# Properties predicted by machine learning for known or invented materials

- film of Zn(0001) on ReB₂(11−20): ML-r²SCAN+rVV10 (remark: this method failed a lab check) Young–Dupré contact angle 0 degrees
- GeAl in P4/mmm: ML-DFT-r2SCAN phonon free energy at 298 K -16 meV per atom